A fitted model's guesses for known or invented materials

compound & method & remark & work of adhesion (W$_{ad}$) [J/m^2] \\
\hline
2L-CrPSe$_{4}$ & ML-r2SCAN+rVV10 & this method failed a lab check & 0.266 \\
2L-NbGa$_{4}$O$_{4}$F(H$_{2}$O)$_{2}$ & ML-r2SCAN+rVV10 & this method failed a lab check & 0.516 \\
2L-ZnAl$_{2}$S$_{4}$ & ML-r2SCAN+rVV10 & this method failed a lab check & 0.449 \\
2L-Ti$_{5}$P$_{2}$Te$_{4}$ & ML-r2SCAN+rVV10 & this method failed a lab check & 0.379 \\